Estimated by a model fitted to DFT

Task: estimate the ML-r2SCAN+rVV10 result for LiRhO2 (0001) deposited on rhombohedral Al2O3 (0001).
Answer: work per unit area to separate the interface into two free surfaces 1.98 J m⁻²

Q: What does ML-r2SCAN+rVV10 give for a film of Pt (001) on OsB2 (110) (remark: this method has passed no lab check, and failed one on pairs that react)?
A: The reversible work per unit area to separate the interface into two free surfaces is 4.46 J m⁻².

Task: estimate the ML-r2SCAN+rVV10 result for LaCu2 (0001) deposited on Zr5Al3C (0001).
Answer: work per unit area to separate the interface into two free surfaces 3.12 J m⁻²

Q: What does ML-r2SCAN+rVV10 give for MoP2 (010) deposited on hexagonal BN (0001) (remark: this method failed a lab check: work of separation)?
A: The work per unit area to separate the interface into two free surfaces is 0.34 J m⁻².

Q: What does ML-r2SCAN+rVV10 give for Co2FeAl (100) deposited on YB4 (110)?
A: The work per unit area to separate the interface into two free surfaces is 4.01 J m⁻².

Q: What does ML-r2SCAN+rVV10 give for MnPS3 (001) deposited on Ge4As2Te7 (0001)?
A: The work per unit area to separate the interface into two free surfaces is 0.23 J m⁻².

Task: estimate the ML-r2SCAN+rVV10 result for VB (010) deposited on Nb6C5 (11-1).
Answer: work per unit area to separate the interface into two free surfaces 4.62 J m⁻²

Task: estimate the ML-r2SCAN+rVV10 result for Nb2Se3 (10-1) deposited on InP (110) (remark: this method failed a lab check: work of separation).
Answer: work per unit area to separate the interface into two free surfaces 0.42 J m⁻²

Task: estimate the ML-r2SCAN+rVV10 result for Im-3m V(110) on Pm-3m TbHg(100).
Answer: work per unit area to separate the interface into two free surfaces 3.25 J m⁻²

Q: What does ML-r2SCAN+rVV10 give for a film of Al (001) on layered boron nitride-structured BN (0001) (remark: this method failed its lab check)?
A: The reversible work per unit area to separate the interface into two free surfaces is 0.3 J m⁻².

Q: What does ML-r2SCAN+rVV10 give for Al (100) deposited on Ge4As2Te7 (0001) (remark: this method failed a lab check: work of separation)?
A: The work per unit area to separate the interface into two free surfaces is 0.65 J m⁻².

Task: estimate the ML-r2SCAN+rVV10 result for Ta(110) on RhSi(110) (FeSi structure) (remark: this method has passed no lab check, and failed one on pairs that react).
Answer: reversible work per unit area to separate the interface into two free surfaces 4.2 J m⁻²

Task: estimate the ML-r2SCAN+rVV10 result for Ni3Se2 (10-11) deposited on Fe (100).
Answer: work per unit area to separate the interface into two free surfaces 2.51 J m⁻²

Q: What does ML-r2SCAN+rVV10 give for NiSi2 (111) deposited on Ta (110)?
A: The work per unit area to separate the interface into two free surfaces is 3.9 J m⁻².

Q: What does ML-r2SCAN+rVV10 give for Ni3B (001) deposited on ZnV2O6 (001) (remark: this method failed a lab check: work of separation)?
A: The work per unit area to separate the interface into two free surfaces is 1.65 J m⁻².

Q: What does ML-r2SCAN+rVV10 give for P63/mmc PdTe(10-10) on Cmcm LaRh(010)?
A: The work per unit area to separate the interface into two free surfaces is 2.13 J m⁻².